Properties predicted by machine learning for materials that may not exist

| crystal | theory | remark | ρ [g cm⁻³] |
|---|---|---|---|
| glassy Fe₀.₇₉Co₀.₀₅B₀.₁₆ | ML-r2SCAN meta-GGA | a learned potential made the glass | 7.47 |
| amorphous Ti66Ga27Ta7 oxide | ML-r2SCAN+rVV10 | a learned potential made the glass | 4.59 |
| Si₀.₅₈Li₀.₂₂Al₀.₂O₁.₅₇ glass | ML-r2SCAN+rVV10 | a learned potential made the glass | 2.37 |
| Na₀.₁₄S₀.₈₆ glass | ML-r2SCAN+rVV10 | a learned potential made the glass | 2.24 |